Approximate values: calculated results with some random noise added.

System: gallium-vacancy-assisted migration of gallium-site scandium in β-gallium oxide (-3 charge state) (remark: r2SCAN's barrier changed by -0.47 eV from the smaller supercell to the larger, so it may not be converged in the cell's size); functional: approximate r2SCAN; highest transition-state energy among solute hops: 1.81 eV.
Note that the approximate r2SCAN highest transition-state energy among solute hops for iridium-vacancy-assisted migration of iridium-site ruthenium in fcc iridium is about 2.6 eV.
Entry for Sc migration by the vacancy mechanism in YOF (R-3m, rhombohedral, on Y's site, paired with a vacancy of Y, charge -3): approximate r2SCAN highest transition-state energy among solute hops = about 3.13 eV.
The table lists the approximate HSE06 highest transition-state energy among solute hops for oxygen-vacancy-assisted migration of oxygen-site carbon in wurtzite zinc oxide (neutral) as about 1.59 eV.
The approximate r2SCAN number for the highest transition-state energy among solute hops of tantalum-vacancy-assisted migration of tantalum-site nickel in WC-type tantalum nitride is about 2.06 eV.
Modelling silicon-vacancy-assisted migration of silicon-site boron in 3C-silicon carbide (neutral, unpaired electrons: 1) with approximate r2SCAN, one finds that the highest transition-state energy among solute hops is about 5.52 eV.
The approximate r2SCAN prediction for the highest transition-state energy among solute hops of zinc-vacancy-assisted migration of zinc-site aluminum in zinc-blende ZnSe (-1 charge state) is about 1.5 eV.
The approximate r2SCAN number for the highest transition-state energy among solute hops of oxygen-vacancy-assisted migration of oxygen-site nitrogen in wurtzite beryllium oxide (+1 charge state) is about 2.39 eV.
Modelling oxygen-vacancy-assisted migration of oxygen-site nitrogen in θ-alumina (+1 charge state) with approximate HSE06, one finds that the highest transition-state energy among solute hops is 2.96 eV.
Approximate HSE06 | oxygen-vacancy-assisted migration of oxygen-site chlorine in α-quartz germanium dioxide (+3 charge state) (remark: The guest and the vacancy have formal charges of one sign, so they may repel, and be kept together only by the definition) | highest transition-state energy among solute hops | 1.2 eV
The entry for oxygen-vacancy-assisted migration of oxygen-site sulfur in bixbyite yttrium oxide (neutral) (remark: At the highest saddle the closed shell isn't the lowest electronic state) records the approximate r2SCAN highest transition-state energy among solute hops as 1.97 eV.
Within approximate r2SCAN, the highest transition-state energy among solute hops for cobalt-vacancy-assisted migration of cobalt-site tantalum in hcp cobalt comes to about 0.10 eV.
System: tungsten-vacancy-assisted migration of tungsten-site manganese in bcc tungsten; functional: approximate r2SCAN; highest transition-state energy among solute hops: 0.83 eV.
This section concerns Ti migration by the vacancy mechanism in ZnSe (F-43m, zinc-blende, on Zn's site, paired with a vacancy of Zn, charge 0), whose highest transition-state energy among solute hops in approximate HSE06 is 0.7 eV.
The approximate HSE06 highest transition-state energy among solute hops for aluminum-vacancy-assisted migration of aluminum-site zinc in zinc-blende aluminum arsenide (-4 charge state) (remark: The guest and the vacancy have formal charges of one sign, so they may repel, and be kept together only by the definition) is about 1.03 eV.
For the highest transition-state energy among solute hops for oxygen-vacancy-assisted migration of oxygen-site chlorine in rutile germanium dioxide (+1 charge state), the approximate HSE06 value is 3.1 eV.
